Surrogate-model predictions

{"compound": "4H-silicon carbide", "space_group": "No. 186", "system": "F–Li defect pair (F(C)–Li(i))", "method": "estimated HSE06", "E_bind ((F(C)–Li(i))^+2 from F(C)^+1 + Li(i)^+1, energy released on pairing) [eV]": 0.57}
{"compound": "polar orthorhombic hafnium oxide", "space_group": "No. 29", "system": "Cu–Li defect pair (Cu(Hf)–Li(Hf))", "method": "ML-predicted HSE06", "E_bind ((Cu(Hf)–Li(Hf))^-4 from Cu(Hf)^-1 + Li(Hf)^-3, energy released on pairing) [eV]": 0.43}